Neural-network predictions for known or invented materials (not first-principles results).

ML-r²SCAN+rVV10 predicts that the CuBSe2 (101) [I-42d]/KF (100) [Fm-3m] interface has a shortest distance across the interface of 2.13 Å.
ML-r²SCAN+rVV10 predicts that the BaF2 (110) [Fm-3m]/Na2Te (110) [Fm-3m] interface has a shortest distance across the interface of 2.23 Å.
ML-r²SCAN+rVV10 gives P-6m2 TaN(10-10) on C2/c Ta2O5(100) a shortest distance across the interface of 2.05 Å.
ML-r²SCAN+rVV10 predicts that the MoSe2 (0001) [P6_3/mmc]/KMgF3 (110) [Pm-3m] interface has a shortest distance across the interface of 3.05 Å.
ML-r²SCAN+rVV10 predicts that P21/c LaVO4(010) on R-3m RbDyO2(10-11) has a shortest distance across the interface of 2.25 Å.
ML-r²SCAN+rVV10 gives the TaSb2 (001) [C2/m]/TiCoSb (110) [F-43m] interface a shortest distance across the interface of 2.46 Å.
ML-r²SCAN+rVV10 gives the Ca3BiN (100) [Pm-3m]/CaI2 (0001) [P-3m1] interface a shortest distance across the interface of 3.22 Å.
ML-r²SCAN+rVV10 predicts that I4/mmm PbF4(001) on F-43m GaP(100) has a shortest distance across the interface of 1.75 Å.
ML-r²SCAN+rVV10 gives the MgCu2 (100) [Fd-3m]/GeSb2Te4 (0001) [R-3m] interface a shortest distance across the interface of 2.56 Å.
ML-r²SCAN+rVV10 gives the Sr3V2O8 (0001) [R-3m]/Ta3AlC2 (0001) [P6_3/mmc] interface a shortest distance across the interface of 2.15 Å.
ML-r²SCAN+rVV10 predicts that C2/c Bi2Ti4O11(201) on P3221 SiO2(01-11), fit 3 has a shortest distance across the interface of 1.59 Å.
ML-r²SCAN+rVV10 gives I41/amd ZrSiO4(100) on Fd-3m Ge(110), fit 4 a shortest distance across the interface of 1.97 Å.
ML-r²SCAN+rVV10 gives Cmce Bi2TeO6(110) on P-3m1 HfS2(0001) a shortest distance across the interface of 2.73 Å.
ML-r²SCAN+rVV10 gives R-3m RbTbSe2(0001) on Fm-3m MgS(100), fit 2 a shortest distance across the interface of 3.56 Å.
ML-r²SCAN+rVV10 gives P4/nmm BiOBr(001) on Cmc21 Ag5SbS4(110) a shortest distance across the interface of 3.16 Å.
ML-r²SCAN+rVV10 predicts that the MoB2 (10-11) [R-3m]/SrSnO3 (010) [Pnma] interface, coincidence cell 2 has a shortest distance across the interface of 1.47 Å.